Machine-learning estimates, not calculations

P21/m V2O5(001) on Fm-3m Li2Se(111) was studied in ML-predicted r²SCAN+rVV10, where its work of separation per unit area equals 0.57 J/m^2.

Within ML-predicted r²SCAN+rVV10, Sr(001) on V-terminated A15-structured V3Si(001) (remark: this method has passed no lab check, and failed one on pairs that react) is found to have an interface separation energy of 1.77 J/m^2.

Within ML-predicted r²SCAN+rVV10, I4/m Nb5Se4(100) on P21/c Ba3As14(010) (remark: this method failed a lab check: work of separation) is found to have a work of separation per unit area of 0.89 J/m^2.

TiAl(101) on MgTiO3(0001) (ilmenite structure) was studied in ML-predicted r²SCAN+rVV10 (remark: this method failed a lab check: a work of adhesion's change between two substrates), where its interface separation energy equals 1.72 J/m^2.

Within ML-predicted r²SCAN+rVV10, a cubic BN(110)/tetragonal KAgO(110) stack is found to have a work of separation per unit area of 0.53 J/m^2.

I-42d CuGaSe2(110) on P63/mmc YSF(10-10) was studied in ML-predicted r²SCAN+rVV10, where its work of separation per unit area equals 0.64 J/m^2.

Within ML-predicted r²SCAN+rVV10, P63/mmc Co(0001) on I4/mmm WSi2(001) is found to have a work of separation per unit area of 4 J/m^2.

Within ML-predicted r²SCAN+rVV10, a cubic CoSi(100)/cubic Pd3Sn(110) stack is found to have a work of separation per unit area of 3.15 J/m^2.

a tetragonal KGa3(112)/kesterite Cu2ZnGeTe4(001) stack was studied in ML-predicted r²SCAN+rVV10, where its work of separation per unit area equals 1.2 J/m^2.

an orthorhombic W2C(010)/fcc Co(111) stack was studied in ML-predicted r²SCAN+rVV10, where its work of separation per unit area equals 4.86 J/m^2.

Within ML-predicted r²SCAN+rVV10, Fm-3m Cu(111) on I41/amd WB(001) is found to have a work of separation per unit area of 3.96 J/m^2.

Within ML-predicted r²SCAN+rVV10, a monoclinic Co2Al9(101)/chalcopyrite MgGeAs2(100) stack (remark: this method failed a lab check: work of separation) is found to have a work of separation per unit area of 2.08 J/m^2.

Within ML-predicted r²SCAN+rVV10, a rhombohedral NaLuS2(10-14)/orthorhombic AgCuS(010) stack is found to have a work of separation per unit area of 0.52 J/m^2.

Within ML-predicted r²SCAN+rVV10, a tetragonal Sn(101)/tetragonal FeNi(100) stack is found to have a work of separation per unit area of 2.94 J/m^2.

Within ML-predicted r²SCAN+rVV10, a tetragonal HfSiS(001)/NaCl-type LaBi(100) stack is found to have a work of separation per unit area of 0.49 J/m^2.

Within ML-predicted r²SCAN+rVV10, P63/mcm Zr5Si3(10-11) on Im-3m Ta(110) is found to have a work of separation per unit area of 3.81 J/m^2.

Within ML-predicted r²SCAN+rVV10, an orthorhombic PtGe(101)/monoclinic TaAs2(20-1) stack is found to have a work of separation per unit area of 1.96 J/m^2.

an orthorhombic BiTi8O7(010)/monoclinic Te2O5(100) stack was studied in ML-predicted r²SCAN+rVV10 (remark: this method failed a lab check: work of separation), where its work of separation per unit area equals 3.03 J/m^2.

Within ML-predicted r²SCAN+rVV10, an orthorhombic ZrSi(010)/trigonal Ti2O(0001) stack is found to have a work of separation per unit area of 4.39 J/m^2.

Within ML-predicted r²SCAN+rVV10, a cubic LaNi2(110)/MAX-phase Ti2GaN(0001) stack is found to have a work of separation per unit area of 3.79 J/m^2.

P6/mmm YCu5(0001) on P63/mmc Ti3Al(0001) was studied in ML-predicted r²SCAN+rVV10, where its work of separation per unit area equals 4.04 J/m^2.

Within ML-predicted r²SCAN+rVV10, a cubic CoGa(110)/cubic LaPt2(110) stack is found to have a work of separation per unit area of 2.96 J/m^2.

P21/m Pt6Si5(001) on Fd-3m PrMg2(110) was studied in ML-predicted r²SCAN+rVV10, where its work of separation per unit area equals 3.31 J/m^2.

a bcc Na(110)/tetragonal WSi2(110) stack was studied in ML-predicted r²SCAN+rVV10, where its work of separation per unit area equals 1.45 J/m^2.

Within ML-predicted r²SCAN+rVV10, Cmc21 MoP2(010) on Pm-3m KHgF3(100) (remark: this method failed a lab check: work of separation) is found to have a work of separation per unit area of 1.47 J/m^2.

Pnma Cr3C2(100) on Pm-3m CsPbCl3(100) was studied in ML-predicted r²SCAN+rVV10 (remark: this method failed a lab check: work of separation), where its work of separation per unit area equals 1.76 J/m^2.

a MAX-phase Ti2AlN(0001)/cubic LaNi2(100) stack was studied in ML-predicted r²SCAN+rVV10, where its work of separation per unit area equals 3.65 J/m^2.

a hexagonal Hf5Ge3(10-10)/orthorhombic InPO4(001) stack was studied in ML-predicted r²SCAN+rVV10 (remark: this method failed a lab check: work of separation), where its work of separation per unit area equals 3.1 J/m^2.

a cubic KBr(110)/cubic CaF2(110) stack was studied in ML-predicted r²SCAN+rVV10, where its work of separation per unit area equals 0.46 J/m^2.

P63/mmc Co(10-10) on P63/mmc Zr(0001) was studied in ML-predicted r²SCAN+rVV10, where its work of separation per unit area equals 4.52 J/m^2.

Cmcm ZrSi(001) on Pa-3 PdAs2(110) was studied in ML-predicted r²SCAN+rVV10, where its work of separation per unit area equals 2.1 J/m^2.

a tetragonal Ba2CaWO6(112)/tetragonal AgGaS2(101) stack was studied in ML-predicted r²SCAN+rVV10, where its work of separation per unit area equals 0.85 J/m^2.